A fitted model's guesses for real and hypothetical materials (not first-principles results)

Within ML-r2SCAN, TeO2-PbO glass (50 mol% PbO, balance TeO2) (remark: a learned potential made the glass) is found to have an ε_s of 20.6.
Within ML-r2SCAN+rVV10, Ga2O3-ZnO-ZrO2 glass (35.6 mol% ZrO2 and 22.7 mol% Ga2O3, balance ZnO) (remark: a learned potential made the glass) is found to have a density (d) of 5.35 g/cm³.
Ta2PtS5 [C2/m, No. 12] was studied in ML-r2SCAN, where its plasma frequency equals 1.00 eV.
Within ML-r2SCAN, a (010)-oriented ZnBe2Te3 surface [Imm2, No. 44] is found to have a VBM depth below vacuum of 5.46 eV.